| crystal | space group | system | theory | remark | result |
|---|---|---|---|---|---|
| Y2In2Si2RuO11 | C2/c | at 300 K | ML-r2SCAN meta-GGA | - | 4ph percentage of the scattering rate of heat-carrying modes 9 |
| Pt8Pd2V | C2/m | - | ML-r2SCAN meta-GGA | - | mass per unit volume 18 g/cm3 |
| baghdadite (ZrCa3Si2O9) | - | Er replacing Zr (Er_Zr), in the growth that favours it most | ML-r²SCAN with HSE06 band edges | further charges may be stable | defect formation energy ΔHD,q (q = -1, EF = EV) 2.9 eV |
| BaMn2(P2O7)2 | P-1 | - | ML-r²SCAN+U and HSE06 | - | electronic zero-frequency reflectivity R(0) 0.07 |